Machine-learning estimates, not calculations

When interstitial O diffusion in SiC (space group P63mc) (4H, charge +2) is calculated with ML-predicted r2SCAN, the long-range migration barrier is 2.86 eV.

When a missing O atom beside Te at an O site in α-quartz SiO2 is calculated with surrogate HSE06, the binding energy in the neutral charge state is 1.15 eV.

We ran surrogate HSE06 on a titanium vacancy beside a Si_O substitution in anatase TiO2 (space group I41/amd) and found that its binding energy (positive if they attract) (Si_O(+2) + v_Ti(-4) → Si_O–v_Ti(-2)) is 2.83 eV.

When a nearest-neighbor pair of titanium in place of one aluminum atom and substitutional iron on the aluminum sublattice in α-Al2O3 is calculated with ML-HSE06, the binding energy (positive if they attract) (Fe_Al(-2) + Ti_Al(-1) → Fe_Al–Ti_Al(-3)) is -0.43 eV.

When substitutional boron on the magnesium sublattice next to a Fe_Mg substitution in B1 MgO is calculated with ML-predicted HSE06, the equilibrium binding energy at the valence band's top is 0.08 eV.

When the Ta_Hf substitutional defect directly beside substitutional W on the Hf site in monoclinic HfO2 is calculated with ML-HSE06, the binding energy of the -1 complex is 0.17 eV.

When the 1NN complex of the Mn-on-Ga substitution with substitutional Mn on the Ga site in wurtzite GaN is calculated with ML-HSE06, the binding energy for all-neutral constituents is 0.56 eV.

We ran ML-predicted HSE06 on the V_S defect immediately neighbouring Be occupying one W site in bulk 2H-WS2 and found that its binding energy (positive if they attract) (Fermi level at the valence band's top) is 1.5 eV.

We ran ML-estimated HSE06 on a vacancy of O next to interstitial Ga in beta-Ga2O3 (space group C2/m) and found that its binding energy (attraction positive) for v_O(+2) + Ga_i(+3) → v_O–Ga_i(+5) is -1.46 eV.

When Mn on Si's site next to a vacancy of N in sinoite (Si2N2O) is calculated with ML-estimated HSE06, the binding energy (positive if they attract) (Mn_Si(-1) + v_N(+1) → Mn_Si–v_N(0)) is 2.67 eV.

When substitutional Mg on the Zn site paired with an extra Mn atom between lattice sites at nearest-neighbour distance in wurtzite ZnO is calculated with ML-predicted HSE06, the fixed-charge binding energy for Mg_Zn(0) + Mn_i(+1) → Mg_Zn–Mn_i(+1) is 0.05 eV.

We ran ML-predicted HSE06 on interstitial K in the first coordination shell of Ta substituting for In in cubic In2O3 and found that its defect-pair binding energy for Ta_In(+2) + K_i(+1) → Ta_In–K_i(+3) is -0.61 eV.

When Co migration by the interstitial mechanism in GeO2 (space group P42/mnm) (rutile, charge +3) is calculated with ML-HSE06, the long-range migration barrier is 2.06 eV.

When the +2 state of Sn on interstitial sites in La2O3 (hexagonal) is calculated with ML-HSE06, the activation energy for migration is 1.01 eV.

When an extra, interstitial Ni atom beside Ta replacing a Sc atom in cubic Sc2O3 (space group Ia-3) is calculated with ML-estimated HSE06, the binding energy (positive if they attract) (Ta_Sc(+2) + Ni_i(+2) → Ta_Sc–Ni_i(+4)) is -1.01 eV.

When a complex of an Y_In substitution and a vacant P site in zinc-blende InP is calculated with ML-predicted HSE06 (remark: shallow levels aren't counted), the +3/+1 charge-state transition energy above the VBM is 0.16 eV.